Surrogate-model predictions

formula  space group  case  functional  remark  result
rock-salt MgO  -  Mn at an interstitial site paired with one S atom in place of a host O atom at nearest-neighbour distance  ML-HSE06  shallow levels aren't counted  +1/0 ionization level above the VBM 4.65 eV
tetragonal rutile SnO2  -  F_i-N_i pair  ML-estimated HSE06  shallow levels aren't counted  transition level above valence band (0/-1) 2.57 eV
cubic diamond (C)  -  B on C's site next to interstitial H  surrogate HSE06  shallow levels aren't counted  transition level above valence band (0/-1) 3.82 eV
alpha-Al2O3  R-3c  single Sr atom replacing Al directly beside a vacancy on the Al sublattice  ML-HSE06  shallow levels aren't counted  thermodynamic -1/-2 level above the valence band 2.02 eV
zinc-blende ZnS  -  zirconium replacing a zinc atom beside oxygen in place of one sulfur atom  ML-HSE06  shallow levels aren't counted  thermodynamic +2/0 level above the valence band 2.17 eV
rhombohedral LaAlO3  -  Zn on the La sublattice adjacent to one Sc atom in place of a host La atom  ML-predicted HSE06  shallow levels aren't counted  +2/+1 level, VBM-referenced 0.27 eV
rutile GeO2  -  Li on Ge's site next to interstitial Ni  surrogate HSE06  shallow levels aren't counted  transition level above valence band (+1/0) 0.61 eV
zircon, ZrSiO4  -  Mg on Si's site next to Mg on Si's site  ML-estimated HSE06  shallow levels aren't counted  ε(-3/-4) above the valence band maximum 2.72 eV
wurtzite GaN  -  complex of a C_N substitution and I in place of one N atom  ML-HSE06  shallow levels aren't counted  ε(+2/+1) above the valence band maximum 0.18 eV
cubic Sc2O3  Ia-3  interstitial Cr atom paired with the Ge-on-Sc substitution at nearest-neighbour distance  ML-HSE06  shallow levels aren't counted  location of ε(+1/0) above the valence band edge 3.51 eV
HfO2  Pca21  Mo_Hf substitution next to a Ta_Hf substitution  surrogate HSE06  shallow levels aren't counted  E(+3/+2) − E_VBM 2.64 eV
molybdenite (MoS2)  P63/mmc  Li_Mo-Zr_Mo complex  estimated HSE06  shallow levels aren't counted  E(-2/-3) − E_VBM 0.99 eV
cubic In2O3  -  complex of substitutional nitrogen on the oxygen sublattice and antimony substituting for indium  ML-estimated HSE06  shallow levels aren't counted  position of the +6/+5 level above the VBM 0.49 eV
4H-SiC  -  nearest-neighbor pair of Ti substituting for Si and Ca at a Si site  surrogate HSE06  shallow levels aren't counted  transition level above valence band (+1/0) 0.26 eV
2H-WS2  P63/mmc  C_S-Sn_W pair  ML-predicted HSE06  shallow levels aren't counted  -1/-2 thermodynamic level (from VBM) 0.75 eV
diamond-cubic Ge  Fd-3m  Au_Ge-Sn_Ge pair  ML-HSE06  shallow levels aren't counted  ε(0/-1) − E_V 0.21 eV